{"compound": "tetragonal HfPdSnSi₂", "space_group": "#107", "method": "ML-hybrid DFT (HSE06)", "predicted band-gap energy [eV]": 0.0}
{"compound": "orthorhombic RbAuUSeS₂", "space_group": "#63", "method": "ML-hybrid DFT (HSE06)", "predicted band-gap energy [eV]": 2.0}